According to ML-r2SCAN meta-GGA, Al$_{4}$GeN (P2$_{1}$/m) has a shear modulus of 42 GPa.

At the ML-r2SCAN with HSE06's shift level, melt-quenched amorphous Ta$_{0.53}$Ge$_{0.28}$Sr$_{0.19}$O$_{1.75}$N$_{0.216}$ (remark: a learned potential made the glass; this method failed a lab check) shows a predicted Tauc gap of 4.2 eV.

At the ML-HSE06 hybrid DFT level, AlKSTe (C2/c) shows a predicted band gap of 3.4 eV.

At the ML-DFT (PBEsol) level, a (011)-oriented Al$_{3}$Cd$_{3}$In surface (Ama2) shows a surface energy of 0.6 J/m2.

At the ML-r2SCAN+rVV10 level, Br$_{6}$K$_{3}$Rb (P2$_{1}$/c) shows a predicted band gap of 2.6 eV.

According to ML-r2SCAN+rVV10, melt-quenched amorphous H$_{28}$Hf$_{31}$Zr$_{41}$ (density 2.288 g/cm³) (remark: a learned potential made the glass) has a formation energy of -0.1 eV/atom.

At the ML-r2SCAN meta-GGA level, Pb$_{5}$Tl$_{7}$ (Pmm2) shows a plasma frequency of 4.8 eV.

At the ML-HSE06 hybrid DFT level, As$_{3}$Co$_{2}$Fe (Pnma) shows a predicted band gap of 0.0 eV.

At the ML-r2SCAN meta-GGA level, the (20-1) surface of Ca2Ir2In3 (C2/m) shows a work function of 3.0 eV.

According to ML-HSE06 hybrid DFT, the (100) surface of Pd3Cr2O9 (P21/m) (from the bulk band edges) has an ionization energy of 7.7 eV.

According to ML-r2SCAN+rVV10, a (110)-oriented Cl$_{2}$HTl surface (P2$_{1}$3) has an ionization energy of 6.8 eV.

According to an ML model of a dielectric-dependent hybrid + SOC, the Pb$_{0.5}$Ba$_{0.5}$TiO$_{3}$/CaSnO$_{3}$ heterojunction, coherently strained to (001)-oriented Ba$_{0.5}$Ca$_{0.5}$HfO$_{3}$ (remark: this method failed a lab check) has a hole barrier from the first layer into the second of 1.5 eV.